cubic NbC(100)/rhombohedral BaSnF6(10-10) stack | ML-r2SCAN+rVV10 (remark: this method failed a lab check) | interfacial work of separation: 0.69 J/m^2
indium in molybdenum at 600 K | ML-DFT (r2SCAN) | segregation free energy at grain boundaries (ΔF<sub>seg</sub>): -0.93 eV